Estimates for ideal, clean interfaces

| compound | method | remark | work of separation [J/m²] |
|---|---|---|---|
| ThO2(111) (fluorite type)/Be(0001) interface | estimated r²SCAN+rVV10 | this method failed a lab check: a work of adhesion's change between two substrates | 1.04 |
| cubic NiAl(110)/rhombohedral MoB2(10-11) stack | estimated r²SCAN+rVV10 | - | 4.04 |
| ZrSi2-type HfGe2(010)/orthorhombic AlGaN2(100) [wurtzite (11-20)] stack | estimated r²SCAN+rVV10 | this method failed a lab check: work of separation | 2.86 |
| orthorhombic La2TiO5(001)/monoclinic PbTi3O7(100) stack | estimated r²SCAN+rVV10 | - | 2.1 |
| cubic NbC(100)/cubic AgSbF6(100) stack | estimated r²SCAN+rVV10 | this method failed a lab check: work of separation | 1.2 |
| N-terminated Ti3AlN(001) (antiperovskite type)/Ag(001) interface | estimated r²SCAN+rVV10 | this method has passed no lab check, and failed one on pairs that react | 1.89 |
| cubic AlAs(110)/tetragonal ZrO2(101) stack | estimated r²SCAN+rVV10 | - | 1.12 |
| Pm-3m Ni3Ge(111) on Pm-3m FeRh(111) | estimated r²SCAN+rVV10 | - | 3.36 |
| antifluorite Ir2P(100)/CsCl-type NdCd(111) stack | estimated r²SCAN+rVV10 | - | 4.24 |
| tetragonal Sn(110)/fcc Co(110) stack | estimated r²SCAN+rVV10 | - | 2.92 |
| C2/m Sr2Ru3O10(10-1) on R-3m CaCN2(11-20) | estimated r²SCAN+rVV10 | this method failed a lab check: work of separation | 1.09 |
| hexagonal Ti3Se4(10-10)/trigonal HfS2(0001) stack | estimated r²SCAN+rVV10 | this method failed a lab check: work of separation | 1.04 |